4H-SiC(0001)/GdSi interface
functional: ML-r2SCAN meta-GGA
interfacial energy γ: 1.94 J/m2

AlGaSb2(110)/NbSi2 interface
functional: ML-r2SCAN meta-GGA
interfacial energy γ: 1.43 J/m2